{"formula": "bilayer PdPS", "xc": "ML-r²SCAN+rVV10", "remark": "this method failed a lab check", "work of separation [J/m²]": 0.440}
{"formula": "bilayer FeC₂N₂S₂", "xc": "ML-r²SCAN+rVV10", "remark": "this method failed a lab check", "work of separation [J/m²]": 0.217}
{"formula": "bilayer CuC₂NH₂Br", "xc": "ML-r²SCAN+rVV10", "remark": "this method failed a lab check", "work of separation [J/m²]": 0.269}
{"formula": "bilayer AgCN2H3", "xc": "ML-r²SCAN+rVV10", "remark": "this method failed a lab check", "work of separation [J/m²]": 0.357}